Ag5Cu6K5O8 in P-1 by ML-r2SCAN+U -> effective hole mass for density of states calculations 6.6 m0
YbTlCs2F6 in Fm-3m by ML-r2SCAN -> effective hole mass for density of states calculations 5.1 m0
WAlBa2O6 in C2/m by ML-r2SCAN+U -> effective hole mass for density of states calculations 8.0 m0
MnNiMgO4 in C2/c by ML-r2SCAN+U -> effective hole mass for density of states calculations 3.07 m0
C8H12ClPO2 in Cc by ML-r2SCAN+rVV10 -> effective hole mass for density of states calculations 11.3 m0
V2NbKO8 in Pnma by ML-r2SCAN -> effective hole mass for density of states calculations 10.7 m0
K3TlNp2Te6 in C2/m by ML-r2SCAN+rVV10 -> effective hole mass for density of states calculations 2.48 m0
Fe2CdF6 in P42/mnm by ML-r2SCAN+U+rVV10 -> effective hole mass for density of states calculations 22.5 m0
BiGdSe3 in R3m by ML-r2SCAN+rVV10 -> effective hole mass for density of states calculations 1.03 m0
Sc2YK3Te3Se3 in P-1 by ML-r2SCAN -> effective hole mass for density of states calculations 0.88 m0
HgPbRb2Cl6 in R-3 by ML-r2SCAN+rVV10 -> effective hole mass for density of states calculations 1.53 m0
FrHgI2 in I4mm by ML-r2SCAN+rVV10 -> effective hole mass for density of states calculations 1.68 m0